Surrogate-model predictions

Pt3Ge2(100) deposited on Ru7B3(10-10) / ML-estimated r2SCAN+rVV10 / work of separation: 3.65 J m⁻²
Pm-3m LaCd(110) on P4/mmm FePd(001) / ML-estimated r2SCAN+rVV10 / work of separation: 3.03 J m⁻²